Predictions of a model fitted to DFT for known or invented materials (not first-principles results):

[ML-r2SCANh] CaSr7Zn24O32 (P1): net magnetic moment μ = 0.000 μB per atom
[ML-r2SCAN+rVV10] TlNaOs₂O₈ (C2/m): net magnetic moment μ = 0.000 μB per atom
[ML-r2SCAN meta-GGA] V₄FeIr (I422): net magnetic moment μ = 0.117 μB per atom
[ML-r2SCAN meta-GGA] CeLa4N5 (I4): net magnetic moment μ = 0.007 μB per atom
[ML-r2SCANh] Mg₈Ta₈TcSb₂₄As₇ (Pna2₁): net magnetic moment μ = 0.000 μB per atom
[ML-optB86b-vdW] NpMnSb₂ (Amm2): net magnetic moment μ = 0.001 μB per atom
[ML-r2SCAN+rVV10] Ga2SbN (Pna21): net magnetic moment μ = 0.000 μB per atom
[ML-r2SCAN+rVV10] Sc₃In₂BiS₉ (P1): net magnetic moment μ = 0.000 μB per atom
[ML-r2SCAN meta-GGA] Ba₃Sr₂Al (Cmmm): net magnetic moment μ = 0.008 μB per atom
[ML-r2SCAN+U] Mg2CrSnO6 (C2/m): net magnetic moment μ = 0.153 μB per atom
[ML-r2SCAN meta-GGA] AsScOF4 (P3m1): net magnetic moment μ = 0.000 μB per atom
[ML-r2SCAN meta-GGA] Li₃CuSi₂B₂Ge₈N₁₆ (Pm): net magnetic moment μ = 0.000 μB per atom